Machine-learning estimates, not calculations

Q: What does estimated DFT-HSE06 give for the B_Si-Ta_Si associate in HfSiO4 (I4_1/amd, No. 141)?
A: The binding energy Eb (energy cost of separating the pair) for neutral pair from neutral constituents is 4.98 eV.

Q: What does ML-predicted DFT-HSE06 give for the C_N-Li_i associate in β-Si3N4?
A: The binding energy Eb (energy cost of separating the pair) for C_N⁻¹ + Li_i⁺¹ ⇌ (C_N-Li_i)⁰ is 1.08 eV.

Task: estimate the ML-DFT-HSE06 result for the Ca_Mo-P_S associate in 2H-MoS2.
Answer: binding energy Eb (energy cost of separating the pair) for Ca_Mo⁻¹ + P_S⁻¹ ⇌ (Ca_Mo-P_S)⁻² -0.03 eV

Q: What does ML-estimated DFT-HSE06 give for Zr on Hf's site next to interstitial Be in monoclinic HfO2 (P21/c)?
A: The binding energy Eb (energy cost of separating the pair) for Zr_Hf⁰ + Be_i⁰ ⇌ (Zr_Hf-Be_i)⁰ is 0.11 eV.